Machine-learning estimates, not calculations

crystal; symmetry; system; theory; result
4H-SiC; -; complex formed by Mn in an interstitial position and a substitutional Cl impurity at the C site; ML-estimated hybrid DFT (HSE06); binding energy Eb for neutral pair from neutral constituents (isolated defects minus complex) 1.48 eV
m-HfO2; -; complex formed by N in an interstitial position and a substitutional Re impurity at the Hf site; surrogate hybrid DFT (HSE06); binding energy Eb for EF at midgap (isolated defects minus complex) 0.94 eV
α-Al2O3; R-3c; complex formed by a native O interstitial and a substitutional Sn impurity at the Al site; ML-predicted hybrid DFT (HSE06); binding energy Eb for (Sn_Al-O_i)^-3 from Sn_Al^-1 + O_i^-2 (isolated defects minus complex) 0.12 eV